formula, functional, remark, formation energy [eV/atom]
amorphous Si88B12 (mass density 2.456 g cm⁻³), ML-r²SCAN+rVV10, a learned potential made the glass, 0.3
amorphous Cu76La19Mo5, ML-r2SCAN meta-GGA, a learned potential made the glass, 0.0
amorphous Sn12Si88, ML-r²SCAN+rVV10, a learned potential made the glass, 0.2
amorphous Hf43Zr37Si10Y10 oxide, ML-r²SCAN+rVV10, a learned potential made the glass, -3.6
amorphous Fe87Nb6P7, ML-r2SCAN meta-GGA, a learned potential made the glass, 0.0
amorphous 29La2O3·29.7BaO·29.7WO3·11.6SiO2, ML-r²SCAN+rVV10, a learned potential made the glass, -3.2
amorphous B45Ge30Si25 oxide, ML-r²SCAN+rVV10, a learned potential made the glass, -2.4
amorphous Hf50Al42Mg8 oxide, ML-r²SCAN+rVV10, a learned potential made the glass, -3.5
amorphous Co79Mo7Ga5B9, ML-r2SCAN meta-GGA, a learned potential made the glass, 0.1
amorphous Ge24Si30S46, ML-r²SCAN+rVV10, a learned potential made the glass, -0.3
amorphous Co50B25Fe25, ML-r2SCAN meta-GGA, a learned potential made the glass, 0.0
amorphous 83SrO·17HfO2, ML-r²SCAN+rVV10, a learned potential made the glass, -3.2